Surrogate-model predictions

α-Al2O3 (space group R-3c, no. 167), O on the Al site next to C at the O position | ML-predicted HSE (remark: shallow levels aren't counted) | ε(+5/+4) − E_v: 1.1 eV